Values estimated by a neural network for real and hypothetical materials (not calculations)

Q: What does ML-DFT (r2SCAN) give for Ra2Mg3H10 (P-42m)?
A: The reflectivity below the band gap is 0.111.

Q: What does ML-hybrid DFT (HSE06) give for Hf3Zr3Zn4O16 (Pna21)?
A: The reflectivity below the band gap is 0.117.

Q: What does ML-DFT (r2SCAN) give for CuPS (Pnma)?
A: The reflectivity below the band gap is 0.300.

Q: What does ML-hybrid DFT (HSE06) give for NaGaF4 (Cmcm)?
A: The reflectivity below the band gap is 0.0294.

Task: estimate the ML-r2SCAN+U and HSE06 result for VNi2O4 (P2/c).
Answer: reflectivity below the band gap 0.164

Task: estimate the ML-DFT (r2SCAN) result for SrCa3SnN4 (Cm).
Answer: reflectivity below the band gap 0.164

Q: What does ML-DFT (r2SCAN) give for Cs9Al6Te3As11 (I41/a)?
A: The reflectivity below the band gap is 0.175.

Task: estimate the ML-hybrid DFT (HSE06) result for CuCl2 (C2/m).
Answer: reflectivity below the band gap 0.102

Task: estimate the ML-hybrid DFT (HSE06) result for SbS24I3 (R3m).
Answer: reflectivity below the band gap 0.126

Task: estimate the ML-r2SCAN and r2SCAN+rVV10 result for KAuCl4 (C2/c).
Answer: reflectivity below the band gap 0.083

Q: What does ML-r2SCAN and r2SCAN+rVV10 give for Sc(NH3)(NH2)F2 (P21/c)?
A: The reflectivity below the band gap is 0.0549.

Task: estimate the ML-r2SCAN and HSE06 result for Cs2SiF6 (Fm-3m).
Answer: reflectivity below the band gap 0.0274

Q: What does ML-DFT (r2SCAN) give for NaMgAs (P4/nmm)?
A: The reflectivity below the band gap is 0.196.

Task: estimate the ML-r2SCAN and r2SCAN+rVV10 result for Sr(H2PO2)2 (C2/c).
Answer: reflectivity below the band gap 0.0547

Q: What does ML-r2SCAN+rVV10 and HSE06 give for GdOI (P4/nmm)?
A: The reflectivity below the band gap is 0.128.

Task: estimate the ML-hybrid DFT (HSE06) result for Mg4Fe3O3F11 (P-1).
Answer: reflectivity below the band gap 0.0537

Q: What does ML-DFT (r2SCAN) give for MgP4Te (Pmn21)?
A: The reflectivity below the band gap is 0.237.

Q: What does ML-hybrid DFT (HSE06) give for Mg4Zn7O11 (Cc)?
A: The reflectivity below the band gap is 0.086.

Task: estimate the ML-hybrid DFT (HSE06) result for α-GaF3.
Answer: reflectivity below the band gap 0.0357

Q: What does ML-hybrid DFT (HSE06) give for Li2Si2O5 (C2/m)?
A: The reflectivity below the band gap is 0.0465.

Q: What does ML-DFT (r2SCAN) give for LiMg22Al8P23 (Pnma)?
A: The reflectivity below the band gap is 0.215.

Q: What does ML-DFT (r2SCAN) give for AgY4O6F (C2)?
A: The reflectivity below the band gap is 0.104.

Task: estimate the ML-hybrid DFT (HSE06) result for MnSeO4 (I41/a).
Answer: reflectivity below the band gap 0.087

Task: estimate the ML-hybrid DFT (HSE06) result for Na2La2Hf3O10 (I4/mmm).
Answer: reflectivity below the band gap 0.097

Task: estimate the ML-hybrid DFT (HSE06) result for Ag3Zn2F7 (Cm).
Answer: reflectivity below the band gap 0.0616

Q: What does ML-hybrid DFT (HSE06) give for CaBiYO5 (C2/c)?
A: The reflectivity below the band gap is 0.104.

Q: What does ML-hybrid DFT (HSE06) give for La2GaNbO7 (P-3m1)?
A: The reflectivity below the band gap is 0.132.

Task: estimate the ML-r2SCAN and r2SCAN+rVV10 result for Ag2PdCl4 (P4/mmm).
Answer: reflectivity below the band gap 0.120

Q: What does ML-hybrid DFT (HSE06) give for K2NaNi3O6 (P-1)?
A: The reflectivity below the band gap is 0.119.

Task: estimate the ML-r2SCAN and r2SCAN+rVV10 result for Mn2GeSe4 (I-42m).
Answer: reflectivity below the band gap 0.185

Task: estimate the ML-hybrid DFT (HSE06) result for Be3Te2TiO9 (P-3m1).
Answer: reflectivity below the band gap 0.126

Task: estimate the ML-hybrid DFT (HSE06) result for CaB12H12 (P31c).
Answer: reflectivity below the band gap 0.070